Estimates from a network trained on simulations for real and hypothetical materials

ML-HSE06 with spin–orbit coupling gives the MgSe/In0.375Al0.625As0.5P0.5 heterojunction grown on GaAs0.6875Sb0.3125(001) (remark: this method failed a lab check) a band offset CBM(In0.375Al0.625As0.5P0.5) − CBM(MgSe) of -0.2 eV.
ML-r2SCAN meta-GGA gives intermetallic V2Sc5(0001) (space group P63/mmc) an E_ads(F) from r2SCAN of -3.3 eV.
ML-r2SCAN meta-GGA gives Sr2CaMgAs4O14 (space group Pc) an electronic dielectric constant of 2.9.
ML-r2SCAN with HSE06 band edges gives AuGa2 on GaN(000-1) (remark: this method failed a lab check) a Schottky barrier height for electrons of 1.2 eV.
ML-r2SCAN+rVV10 gives the zinc copper selenide ZnCuSe2 (space group R3m) a B_0 of 72 GPa.
ML-r2SCAN meta-GGA gives the (101) facet of lanthanum gallium aluminum germanide LaGaAl2Ge (space group I4mm) a surface energy per unit area of 0.9 J m⁻².
ML-r2SCAN meta-GGA predicts that Zr8Co4NiSn8Pt3(100) (space group Cmcm) has a surface energy per unit area of 1.6 J m⁻².
ML-r2SCAN meta-GGA gives the GaN (0001)/Mo interface a specific interface energy γ_i of 1.6 J m⁻².
ML-r2SCAN meta-GGA gives a dilute In solute in Ta (space group Im-3m) a dissolution energy from the elemental solute of 0.1 eV.
an ML model of a learned potential gives a-SiLaTiOx (Si:La:Ti = 74:20:6) a density ρ of 3.1 g/cm³.
ML-r2SCAN meta-GGA predicts that the (111) facet of rubidium mercury aluminum selenide RbHgAlSe3 (space group C2/c) has an E_vac − E_VBM of 5.0 eV.
ML-r2SCAN+rVV10 predicts that a-Ga–Ge–Te (24 at.% Ga, 20 at.% Ge and 56 at.% Te) (remark: a learned potential made the glass) has a formation energy E_f of -0.1 eV atom⁻¹.
ML-r2SCAN with HSE06 band edges gives the F_{O} defect in lanthanum vanadium oxide LaVO4 (space group P21/c) (in the growth limit that most favours this defect) (remark: further charges may be stable) a defect formation energy E^f for a mid-gap Fermi level of -0.1 eV.
ML-r2SCAN meta-GGA predicts that intermetallic Ba2Ag5Ga4 (space group Fmmm) has a B_0 of 56 GPa.
ML-r2SCAN+rVV10 predicts that CsCeTeSe (space group P-3m1) has an estimated bandgap of 0.8 eV.
ML-r2SCAN meta-GGA predicts that the tungsten cobalt osmium boride W2CoOsB2 (space group Pmn21) has a B_0 of 363 GPa.
ML-r2SCAN with HSE06's shift gives a-Ga–Sn–Sb–Se (31 at.% Ga, 13 at.% Sn, 14 at.% Sb and 42 at.% Se) (remark: a learned potential made the glass; this method failed a lab check) an estimated Tauc bandgap E_g of 0.8 eV.
ML-r2SCAN+rVV10 predicts that Ge3Se2S (space group P3m1) has an estimated bandgap of 0.5 eV.
ML-r2SCAN+rVV10 predicts that BiOCl monolayer contacted by 1T-TaS2 has an unrelaxed work of separation W_sep of 0.2 J m⁻².
an ML model of the study of adsorption in HSE06+D4 (starting from r2SCAN's structures) predicts that the (11-20) facet of zinc tin oxide ZnSnO3 (space group R3c) has a F adsorption energy (HSE06+D4) of 0.6 eV.
ML-r2SCAN meta-GGA predicts that a-ZrP (atomic ratio Zr:P = 30:70) (remark: a learned potential made the glass; the modulus is about 15% above a fully relaxed glass's) has a Young's modulus of 100 GPa.
ML-r2SCAN meta-GGA predicts that Rb2AlZnBiS10 (space group P-1) has a high-frequency dielectric constant ε_∞ (r2SCAN) of 4.8.
ML-r2SCAN+rVV10 with HSE06 band edges gives C2/m TaSb2(001) on P4mm PbTiO3(100) (remark: this method failed a lab check) a Schottky barrier height for electrons of 0.3 eV.
ML-r2SCAN+rVV10 predicts that SrZn2As6O18(11-23) (space group R-3m) has an E_vac − E_VBM of 7.4 eV.
ML-r2SCAN+U gives the strontium cerium oxide SrCe2O4 (space group Pnma) (remark: without LO-TO splitting) a highest optical phonon frequency at Γ of 550 cm⁻¹.
ML-HSE06 with spin–orbit coupling predicts that ZnS0.6875Te0.3125/GaAs on GaAs(001) (remark: this method failed a lab check) has a band offset VBM(ZnS0.6875Te0.3125) − VBM(GaAs) of -0.5 eV.
an ML model of a dielectric-dependent hybrid with spin–orbit coupling gives the NaSbO3/NaTaO3 heterojunction grown on Ba0.5Pb0.5TiO3(001) (remark: this method failed a lab check) a band offset CBM(NaTaO3) − CBM(NaSbO3) of 1.6 eV.
ML-r2SCAN+rVV10 gives a neutral Y vacancy in Sr2AgY7 (space group P-4m2) (Y-rich) a ΔE_f of 1.3 eV.
ML-r2SCAN+U predicts that NaNd3MnTi3O12 (space group P1) has a ΔH_f of -3.4 eV atom⁻¹.
ML-r2SCAN meta-GGA gives a-AlTiTeHfOx (Al:Ti:Te:Hf = 68:19:7:6) (remark: a learned potential made the glass) an ε(0) of 13.
ML-r2SCAN meta-GGA predicts that VRh3 on ZnTe(110) has a specific interface energy γ_i of 1.0 J m⁻².
ML-r2SCAN meta-GGA gives Ba4AlBiTe2 (space group P4/mmm) a B_0 of 28 GPa.